{"formula": "Ti4FeGa3", "sg": "I4/mmm", "xc": "ML-r2SCAN", "Pugh's ratio B/G": 2.86}
{"formula": "Cu4TeS3", "sg": "P3m1", "xc": "ML-r2SCAN", "Pugh's ratio B/G": 4.39}
{"formula": "La3Y2In", "sg": "P-1, no. 2", "xc": "ML-r2SCAN", "Pugh's ratio B/G": 1.87}
{"formula": "PuCoPtN6", "sg": "P-3m1, no. 164", "xc": "ML-r2SCAN+U", "Pugh's ratio B/G": 2.14}
{"formula": "Sc3CuAu2", "sg": "P4/mmm", "xc": "ML-r2SCAN", "Pugh's ratio B/G": 2.59}
{"formula": "Sc3Ta5Nb3As8N6", "sg": "Cmme, no. 67", "xc": "ML-r2SCAN", "Pugh's ratio B/G": 1.83}
{"formula": "In2NbVO6", "sg": "P-1, no. 2", "xc": "ML-r2SCAN+U", "Pugh's ratio B/G": 1.96}
{"formula": "Y2Ba3PtIn2", "sg": "P3m1, no. 156", "xc": "ML-r2SCAN", "Pugh's ratio B/G": 2.47}